Surrogate-model predictions

Formula & Symmetry & System & Theory & Remark & Result \\
\hline
C & Fd-3m & interstitial C next to interstitial Ni & estimated hybrid DFT (HSE06) & - & binding energy (positive if they attract) (C_i(-1) + Ni_i(0) → C_i–Ni_i(-1)) 3.53 eV \\
monoclinic hafnium dioxide & - & interstitial copper atom next to oxygen-site tellurium & ML-predicted hybrid DFT (HSE06) & shallow levels aren't counted & transition level above valence band (+6/+4) 0.88 eV \\
4H-silicon carbide & - & silicon-site platinum next to carbon-site fluorine & ML-predicted hybrid DFT (HSE06) & - & binding energy (positive if they attract) (between neutral defects) 4.45 eV \\
α-quartz SiO2 & P3221 & Ga on Si's site next to Li on Si's site & ML-hybrid DFT (HSE06) & shallow levels aren't counted & transition level below conduction band (0/-1) 5.46 eV \\
silicon-I & - & silicon interstitial next to carbon on a lattice site & surrogate hybrid DFT (HSE06) & - & binding energy (positive if they attract) (between neutral defects) 1.39 eV \\
alpha-germanium & - & interstitial iron atom next to silicon on a lattice site & surrogate hybrid DFT (HSE06) & - & binding energy (positive if they attract) (Si_Ge(0) + Fe_i(+1) → Si_Ge–Fe_i(+1)) 0.07 eV \\
α-quartz germanium oxide & - & germanium-site magnesium next to germanium-site lithium & ML-predicted hybrid DFT (HSE06) & - & binding energy (positive if they attract) (between neutral defects) 2.77 eV \\
MoS2 & P63/mmc & Cl migration by the interstitial mechanism, bulk 2H, charge -1 & ML-DFT (r2SCAN) & - & migration barrier 0.94 eV \\